Values estimated by a neural network:

In0.625Al0.3125Ga0.0625P/AlAs on GaAs(001) by ML-HSE06 with spin–orbit coupling (remark: this method failed a lab check) → CBO (AlAs relative to In₀.₆₂₅Al₀.₃₁₂₅Ga₀.₀₆₂₅P) -0.2 eV
interface of AlAs with In₀.₁₈₇₅Ga₀.₈₁₂₅As₀.₃₁₂₅P₀.₃₇₅Sb₀.₃₁₂₅, pseudomorphic on GaAs(001) by ML-HSE06 with spin–orbit coupling (remark: this method failed a lab check) → CBO (In₀.₁₈₇₅Ga₀.₈₁₂₅As₀.₃₁₂₅P₀.₃₇₅Sb₀.₃₁₂₅ relative to AlAs) 0.0 eV
interface of In₀.₅₆₂₅Ga₀.₄₃₇₅As with Al₀.₂₅Ga₀.₇₅P₀.₀₆₂₅Sb₀.₉₃₇₅, pseudomorphic on InP(001) by ML-HSE06 with spin–orbit coupling (remark: this method failed a lab check) → CBO (Al₀.₂₅Ga₀.₇₅P₀.₀₆₂₅Sb₀.₉₃₇₅ relative to In₀.₅₆₂₅Ga₀.₄₃₇₅As) 0.9 eV
interface of InAs₀.₁₂₅P₀.₈₇₅ with In₀.₇₅Ga₀.₂₅As₀.₈₁₂₅P₀.₁₈₇₅, pseudomorphic on GaAs(001) by ML-HSE06 with spin–orbit coupling (remark: this method failed a lab check) → CBO (In₀.₇₅Ga₀.₂₅As₀.₈₁₂₅P₀.₁₈₇₅ relative to InAs₀.₁₂₅P₀.₈₇₅) -0.2 eV
interface of In₀.₁₂₅Al₀.₈₇₅N with Mg₀.₁₂₅Zn₀.₈₇₅O, pseudomorphic on GaN(0001) by ML-HSE06 with spin–orbit coupling (remark: this method failed a lab check) → CBO (Mg₀.₁₂₅Zn₀.₈₇₅O relative to In₀.₁₂₅Al₀.₈₇₅N) -0.9 eV
Si0.1875Ge0.78125Sn0.03125/Ge on MgS(110) by ML-HSE06 with spin–orbit coupling (remark: this method failed a lab check) → CBO (Ge relative to Si₀.₁₈₇₅Ge₀.₇₈₁₂₅Sn₀.₀₃₁₂₅) 0.0 eV
interface of Al₀.₂₅Ga₀.₇₅As with GaP, pseudomorphic on GaAs(001) by ML-HSE06 with spin–orbit coupling (remark: this method failed a lab check) → CBO (GaP relative to Al₀.₂₅Ga₀.₇₅As) -0.2 eV
interface of In₀.₁₂₅Al₀.₁₂₅Ga₀.₇₅As₀.₃₇₅P₀.₆₂₅ with Hg₀.₄₃₇₅Zn₀.₅Mg₀.₀₆₂₅S₀.₈₇₅Se₀.₁₂₅, pseudomorphic on GaAs(110) by ML-HSE06 with spin–orbit coupling (remark: this method failed a lab check) → CBO (Hg₀.₄₃₇₅Zn₀.₅Mg₀.₀₆₂₅S₀.₈₇₅Se₀.₁₂₅ relative to In₀.₁₂₅Al₀.₁₂₅Ga₀.₇₅As₀.₃₇₅P₀.₆₂₅) -0.9 eV